Crystal	Space group	System	Method	Result
Nb3S4	P63/m	-	ML-r2SCAN+rVV10	V/N 19.1 Å³ per atom
monoclinic RhSSi	P2<sub>1</sub>/c	(100) surface plane, from the bulk band edges	ML-DFT-HSE06	electron affinity 4.63 eV